Surrogate-model predictions

We ran ML-estimated HSE06 on one N atom in place of a host O atom in the first coordination shell of Ca substituting for Zr in ZrSiO4 [I41/amd] and found that its binding energy in the neutral charge state is 2.72 eV.

We ran ML-predicted HSE06 on Zr substituting for C beside Sb substituting for C in 4H-SiC and found that its binding energy (positive if they attract) (Fermi level at the valence band's top) is -0.11 eV.

We ran ML-estimated HSE06 on an extra F atom between lattice sites next to one Cu atom in an interstitial position in θ-Al2O3 [C2/m] (remark: shallow levels aren't counted) and found that its ε(+2/+1) above the valence band maximum is 1.01 eV.

We ran surrogate HSE06 on Br on As's site next to Sn on Ga's site in zinc-blende GaAs and found that its binding energy in the neutral charge state is 0.35 eV.

We ran ML-predicted HSE06 on a complex of aluminum in place of one hafnium atom and an iron atom occupying a hafnium site in monoclinic HfO2 [P21/c] (remark: shallow levels aren't counted) and found that its +1/0 level below the conduction band minimum is 5.05 eV.

When substitutional Cu on the Hf sublattice next to substitutional Ta on the Zr sublattice in HfZrO4 [Pc] (an ordered alloy) is calculated with estimated HSE06 (remark: shallow levels aren't counted), the ε(+1/0) measured down from the conduction band edge is 4.8 eV.

When the I_N-Sr_Ga complex in wurtzite GaN [P63mc] is calculated with estimated HSE06, the binding energy (positive if they attract) (I_N(+2) + Sr_Ga(-1) → I_N–Sr_Ga(+1)) is 1.27 eV.

We ran surrogate HSE06 on Hf migration by the interstitial mechanism in Si [Fd-3m] (diamond-cubic, charge +2) and found that its migration barrier is 2.07 eV.

When interstitial Ge [+4] in rutile SnO2 is calculated with estimated r2SCAN, the migration barrier is 0.52 eV.

When a vacancy left by a missing O atom immediately neighbouring a single O vacancy in baddeleyite (ZrO2) is calculated with ML-estimated HSE06 (remark: shallow levels aren't counted), the +2/+1 thermodynamic level (from VBM) is 3.76 eV.

We ran estimated HSE06 on a complex of Al at a site normally held by Ge and Na on the Ge sublattice at nearest-neighbour separation in alpha-quartz GeO2 (remark: shallow levels aren't counted) and found that its location of ε(+1/0) above the valence band edge is 1.48 eV.